Estimated by a model fitted to DFT

ML-estimated r²SCAN+rVV10 predicts that beryllium oxide (10-10) [P6_3mc] on a NaMgAs(001) [P4/nmm] substrate has an interfacial work of separation of 0.79 J/m².

ML-estimated r²SCAN+rVV10 predicts that P63/mmc Tb(0001) on Pm-3m SrTl(111) has an interfacial work of separation of 1.98 J/m².

ML-estimated r²SCAN+rVV10 predicts that ditantalum nitride (0001) [P-31m] on an YbIn(100) [Pm-3m] substrate has an interfacial work of separation of 3.3 J/m².

ML-estimated r²SCAN+rVV10 gives HfMo2(110) [Fd-3m] on a cadmium selenide (110) [F-43m] substrate (remark: this method failed a lab check: work of separation) an interfacial work of separation of 2.33 J/m².

ML-estimated r²SCAN+rVV10 predicts that lanthanum yttrium oxide (001) [Pnma] on a SrGd2O4(001) [Pnma] substrate has an interfacial work of separation of 1.55 J/m².

ML-estimated r²SCAN+rVV10 predicts that P21/m TaSe3(001) on I4/mcm Mo5Si3(100) has an interfacial work of separation of 1.84 J/m².

ML-estimated r²SCAN+rVV10 predicts that tantalum nitride (10-10) [P-6m2] on a palladium monosilicide (011) [Pnma] substrate has an interfacial work of separation of 1.52 J/m².

ML-estimated r²SCAN+rVV10 gives hafnium nitride (100) [Fm-3m] on an YGe3(010) [Cmcm] substrate an interfacial work of separation of 2.58 J/m².

ML-estimated r²SCAN+rVV10 predicts that Cu3Sn(001) [Pmmn] on a magnesium(0001) [P6_3/mmc] substrate has an interfacial work of separation of 1.6 J/m².

ML-estimated r²SCAN+rVV10 gives molybdenum(110) [Im-3m] on a nickel monosilicide (111) [Pnma] substrate an interfacial work of separation of 4.47 J/m².

ML-estimated r²SCAN+rVV10 predicts that AgMg(110) on TiO2(110) (brookite structure) (remark: this method failed a lab check: a work of adhesion's change between two substrates) has an interfacial work of separation of 1.32 J/m².

ML-estimated r²SCAN+rVV10 gives potassium magnesium fluoride (100) [Pm-3m] on an AgIn5Se8(001) [P-42m] substrate an interfacial work of separation of 0.4 J/m².

ML-estimated r²SCAN+rVV10 gives Mo3Ga(110) [Pm-3n] on a Co2FeAl(110) [Fm-3m] substrate an interfacial work of separation of 4.62 J/m².

ML-estimated r²SCAN+rVV10 gives P42/mnm MgF2(100) on Fd-3m ZnGa2O4(100) an interfacial work of separation of 0.95 J/m².

ML-estimated r²SCAN+rVV10 gives zinc tin antimonide (110) [I-42d] on an aluminum antimonide (110) [F-43m] substrate an interfacial work of separation of 1.43 J/m².

ML-estimated r²SCAN+rVV10 gives Ba2BiSbO6(10-14) [R-3] on a platinum diarsenide (110) [Pa-3] substrate an interfacial work of separation of 1.14 J/m².

ML-estimated r²SCAN+rVV10 predicts that scandium trialuminide (100) [Pm-3m] on a nickel disilicide (110) [Fm-3m] substrate has an interfacial work of separation of 2.32 J/m².

ML-estimated r²SCAN+rVV10 gives magnesium silicon nitride (120) [Pna2_1] on a gallium nitride (10-10) [P6_3mc] substrate an interfacial work of separation of 4.01 J/m².

ML-estimated r²SCAN+rVV10 gives Pnma GdGaO3(100) on R-3c InF3(10-14) an interfacial work of separation of 2.82 J/m².

ML-estimated r²SCAN+rVV10 predicts that P4/mmm TaRu(101) on Pnma PbCl2(100) (remark: this method failed a lab check: work of separation) has an interfacial work of separation of 1.41 J/m².

ML-estimated r²SCAN+rVV10 predicts that HfW2(100) [Fd-3m] on a Ni2In3(0001) [P-3m1] substrate has an interfacial work of separation of 3.76 J/m².

ML-estimated r²SCAN+rVV10 predicts that SrMg2Sb2(0001) [P-3m1] on an indium antimonide (111)A [F-43m] substrate has an interfacial work of separation of 0.88 J/m².

ML-estimated r²SCAN+rVV10 gives Bi3Se4(0001) [R-3m] on a V6C5(0001) [P3_112] substrate an interfacial work of separation of 1.93 J/m².

ML-estimated r²SCAN+rVV10 predicts that Cmcm YGe(111) on I-42d MgSiAs2(100) (remark: this method failed a lab check: work of separation) has an interfacial work of separation of 1.55 J/m².